Values estimated by a neural network for known or invented materials (not calculations).

Task: estimate the ML-HSE06+SOC result for SiGe (Ge fraction 0.5)/SiGe (Ge fraction 0.34375) on a (001) Si0.34375Ge0.65625 substrate (remark: this method failed a lab check).
Answer: conduction band discontinuity ΔEc (positive if higher in Si0.65625Ge0.34375) -0.16 eV

Q: What does ML-r²SCAN give for Na2La7Ni2Ag15 (P42/mmc)?
A: The predicted band-gap energy is 0.00 eV.

Task: estimate the ML-r²SCAN result for SiMgTiTaOx glass (Si:Mg:Ti:Ta = 45:35:12:8) (remark: a learned potential made the glass).
Answer: predicted energy gap including band tails 3.29 eV

Task: estimate the ML-r2SCAN with HSE06's shift result for zirconium silicon hafnium oxide glass (Zr0.51Si0.33Hf0.16O2) (remark: a learned potential made the glass; this method failed a lab check).
Answer: predicted Eg (Tauc) 5.42 eV